Surrogate-model predictions

| Crystal | Theory | Remark | Work of separation [J/m²] |
|---|---|---|---|
| tetragonal HgCdTe2(001) [zincblende (100)] deposited on hexagonal BN(0001) | estimated r2SCAN+rVV10 | - | 0.3 |
| P63/mmc Cr2AlC(0001) on P63/mmc Be(10-10) | estimated r2SCAN+rVV10 | - | 4.91 |
| cubic FeCo(110) deposited on cubic KTaO3(110) | estimated r2SCAN+rVV10 | this method failed a lab check: work of separation | 1.41 |
| P6/mmm HfB2(11-20) on P-6m2 WN(10-10) | estimated r2SCAN+rVV10 | - | 2.54 |
| tetragonal BaTiO3(110) deposited on tetragonal AgAuF4(110) | estimated r2SCAN+rVV10 | - | 1.18 |
| orthorhombic Cu3Al(001) deposited on tetragonal ZnGeAs2(110) | estimated r2SCAN+rVV10 | this method failed a lab check: work of separation | 1.5 |
| Pm-3m BaNbO3(100) on Fm-3m Al(110) | estimated r2SCAN+rVV10 | - | 1.4 |
| P63/mmc Ti(0001) on R-3m Ti8C5(01-15) | estimated r2SCAN+rVV10 | - | 4.33 |
| hexagonal YSi2(10-10) deposited on tetragonal AgGaTe2(103) | estimated r2SCAN+rVV10 | this method failed a lab check: work of separation | 0.74 |
| cubic HoMg(110) deposited on hexagonal NbN(10-11) | estimated r2SCAN+rVV10 | - | 3.03 |
| rhombohedral RbHoO2(10-14) deposited on tetragonal SrMoO4(112) | estimated r2SCAN+rVV10 | - | 0.86 |
| cubic NbC(100) deposited on tetragonal InGaP2(001) [zincblende (100)] | estimated r2SCAN+rVV10 | this method failed a lab check: work of separation | 0.88 |
| monoclinic MgV2O6(10-1) deposited on rhombohedral RbLuO2(0001) | estimated r2SCAN+rVV10 | - | 0.55 |
| cubic FeCo(110) deposited on rhombohedral Ni3C(10-14) | estimated r2SCAN+rVV10 | - | 4.33 |
| monoclinic MoO2(010) deposited on trigonal Ba3MgNb2O9(0001) | estimated r2SCAN+rVV10 | this method failed a lab check: work of separation | 1.2 |
| TiSi2(111) (Fddd) deposited on cubic Ac(100) | estimated r2SCAN+rVV10 | - | 2.29 |
| hexagonal Ta2AlC(0001) deposited on trigonal Se(10-10) | estimated r2SCAN+rVV10 | this method failed a lab check: work of separation | 4.13 |
| trigonal CaMg2Bi2(0001) deposited on cubic Li3Sb(111) | estimated r2SCAN+rVV10 | - | 1.22 |
| hexagonal Ru(0001) deposited on cubic CoSi2(111) | estimated r2SCAN+rVV10 | - | 4.48 |
| cubic MgPd(110) deposited on SiC(100) (F-43m) | estimated r2SCAN+rVV10 | this method failed a lab check: work of separation | 3.86 |
| cubic ZnSe(110) deposited on cubic LiAlSi(100) | estimated r2SCAN+rVV10 | - | 1.07 |
| cubic TiRu(111) deposited on hexagonal Tm(0001) | estimated r2SCAN+rVV10 | - | 4.03 |
| cubic LiZnP(110) deposited on orthorhombic CrSBr(001) | estimated r2SCAN+rVV10 | - | 0.24 |
| P6/mmm VB2(10-11) on Fd-3m MgAl2O4(110) | estimated r2SCAN+rVV10 | this method failed a lab check: work of separation | 1.19 |
| Pnma HfSi(001) on Fm-3m Pt(110) | estimated r2SCAN+rVV10 | - | 5.03 |
| cubic NdCd(100) deposited on cubic KHgF3(110) | estimated r2SCAN+rVV10 | this method failed a lab check: work of separation | 4.36 |
| cubic TaC(100) deposited on tetragonal MgGeP2(001) | estimated r2SCAN+rVV10 | this method failed a lab check: work of separation | 1.33 |
| hexagonal Ti2AlN(10-10) deposited on orthorhombic TaB(111) | estimated r2SCAN+rVV10 | - | 2.65 |
| orthorhombic Pd2B(101) deposited on trigonal AlPO4(10-10) | estimated r2SCAN+rVV10 | this method failed a lab check: work of separation | 0.83 |
| cubic CsAu(110) deposited on orthorhombic SrSnO3(010) | estimated r2SCAN+rVV10 | - | 0.98 |
| cubic NdSb(100) deposited on orthorhombic ZrPtGe(001) | estimated r2SCAN+rVV10 | - | 1.93 |
| cubic Al(111) deposited on cubic Co2MnSn(111) | estimated r2SCAN+rVV10 | - | 3.99 |